Estimates, from a fitted model

# ML-estimated lattice thermal conductivity [W/(m K)]; ML-estimated thermal conductivity [W/(m K)]; ML-estimated bulk modulus [GPa]; ML-estimated average atomic volume [Å³]; ML-estimated ΔH_f [eV per atom]
Ho2As7Rh12 = 2.49, 5.7, 180, 15.41, -0.72
Ba6Na10Zn3Ge2As12 = 0.93, 1.0, 36, 26.6, -0.77
Ni2B2Rh = 6.3, 19, 240, 9.27, -0.33
Al4GeTe7 = 1.62, 1.1, 25, 31.4, -0.55
LuNi0.84Co0.16Sb = 3.74, 2.7, 100, 20.1, -0.88
Ge2TeO = 1.79, 1.8, 29, 22.6, -0.63
GeNiSn = 3.30, 43, 110, 17.21, -0.24
ZnAg2GeS4 = 0.70, 0.74, 62, 21.4, -0.49